Crystal & Space group & System & Functional & Surface energy per unit area [J/m²] \\
\hline
AlSb$_{15}$Br$_{48}$ & Cm & (021) surface plane & ML-r2SCAN+rVV10 & 0.15 \\